Surrogate-model predictions for real and hypothetical materials (not first-principles results).

With ML-r2SCAN meta-GGA, we obtain for Co1 Ge1 Nd1 in P4/nmm, tetragonal an interband ε2 (2 eV) of 15.
Calculations on Cu2 Mo1 Sn2 Y1 in P3m1, trigonal with ML-r2SCAN meta-GGA yield an interband ε2 (2 eV) of 20.
With ML-r2SCAN meta-GGA, we obtain for B4 Ir11 Nd3 in P6/mmm, hexagonal an interband ε2 (2 eV) of 25.
Calculations on CaY7Al4Ag3 in P-3m1 with ML-r2SCAN meta-GGA yield an interband ε2 (2 eV) of 18.
With ML-r2SCAN meta-GGA, we obtain for Mo1 Nd4 Pd1 in I422, tetragonal an interband ε2 (2 eV) of 23.
Calculations on Ba4Sr4La6AlPd in P42mc with ML-r2SCAN meta-GGA yield an interband ε2 (2 eV) of 12.
With ML-r2SCAN meta-GGA, we obtain for As1 Gd1 Pt1 in P63/mmc, hexagonal an interband ε2 (2 eV) of 15.
Calculations on Nb1 Rh2 Sb12 Ta1 in C2/m, monoclinic with ML-r2SCAN meta-GGA yield an interband ε2 (2 eV) of 30.